Every entry in this file is a machine-learned estimate of what the listed functional would return, not a calculated or measured result. Some random noise has been added.

Within surrogate r2SCAN meta-GGA, the best-site segregation energy (interface minus semiconductor interior) for the In_Si substitutional defect at the YRh/Si(111) interface (remark: an idealized interface) comes to -1.8 eV.
Entry for interstitial Zn at the interface of Si(110) with an overlayer of TiAl2 (remark: an idealized interface): surrogate r2SCAN meta-GGA segregation energy per dopant atom = -2.36 eV.
Surrogate r2SCAN meta-GGA puts the bulk-to-interface segregation energy for substitutional C on the Si site located at the Si(001)/Zr3In boundary (remark: an idealized interface) at -1.3 eV.
The dopant segregation energy that surrogate r2SCAN meta-GGA assigns to S at an interstitial site in the interfacial region of Ti3Pt5/Si(111) (remark: an idealized interface) is about -1.48 eV.
